Approximate values: calculated results with some random noise added.

The approximate r2SCAN number for the vacancy formation energy of the chromium–vacancy pair moving on the platinum sublattice in fcc Pt (Fm3̄m, no. 225) (remark: In r2SCAN the guest polarises the host, so that the supercell has 14 Bohr magnetons at the lowest form, and 8 at the saddle) is about 1.1 eV.
The migration barrier (within the (0 0 1) plane) that approximate r2SCAN assigns to molybdenum interstitial migration in wurtzite AlN (P6₃mc, no. 186, charge state +2, unpaired electrons: 2) is 2.14 eV.
Approximate r2SCAN | F as an interstitial at the interface of In0.5Ga0.5P on GaAs(001) (0.78×10¹⁴ per cm²) | segregation energy (from the interior of In0.5Ga0.5P) | -0.24 eV
Result for the gold-sodium pair (Au_{Si}–Naᵢ) in diamond cubic Si, approximate HSE06 level, binding energy (positive if they attract) (between neutral defects): 0.82 eV.
If you need the work of separation for Zr₉S₂ (001)/ScTaO₄ (010) (remark: this method failed a lab check: work of separation), approximate r2SCAN+rVV10 gives 2.02 J/m².
We report the approximate r2SCAN (Ansatz, relaxing) segregation energy per defect for a Σ13(134) grain boundary in Cu with S in hole 1 and C in hole 2 and O for its roomy atom as -0.9 eV.
The conduction band offset (Ge less Si) obtained with approximate r2SCAN for the interface of Ge on Si(001) is about 0.3 eV.
